Surrogate-model predictions

* lanthanum oxide (P-3m1, No. 164), vacancy-mediated P diffusion on the La sublattice, hexagonal, q = -1: ML-estimated r²SCAN migration barrier 2.37 eV
* yttrium fluoride (Pnma, No. 62), Pd_i migration, orthorhombic, q = +2: ML-r²SCAN migration barrier 1.81 eV
* Si3N4 (P63/m), C migration by the interstitial mechanism, β-phase, charge -2: ML-estimated r²SCAN migration barrier 1.06 eV
* yttrium oxide (Ia-3, No. 206), P_i migration, bixbyite, q = -1: ML-estimated HSE06 migration barrier 1.38 eV
* Ga2O3 (C2/m), He migration by the interstitial mechanism, β-phase, charge +2: ML-estimated r²SCAN migration barrier 0.77 eV
* hafnium oxide (P21/c, No. 14), interstitial vanadium diffusion, monoclinic, q = +5: ML-r²SCAN migration barrier 2.13 eV
* silicon carbide (P63mc, No. 186), vacancy-mediated Hf diffusion on the C sublattice, 4H, q = +4: ML-predicted r²SCAN migration barrier 4.22 eV
* ZrO2 (P42/nmc), Ag migration by the interstitial mechanism, tetragonal, charge +2: estimated r²SCAN migration barrier 1.58 eV
* germanium dioxide (P3121, No. 152), Ba_i migration, α-quartz, q = +2: ML-predicted r²SCAN migration barrier 0.43 eV
* aluminum arsenide, vacancy-mediated P diffusion on the As sublattice, q = -1: estimated HSE06 migration barrier 2.51 eV
* LaAlO3 (R-3c), Mn migration by the interstitial mechanism, rhombohedral, charge +3: ML-predicted r²SCAN migration barrier 1.53 eV
* carbon (Fd-3m, No. 227), Cd_i migration, diamond-cubic, q = 0: ML-predicted r²SCAN migration barrier 4.31 eV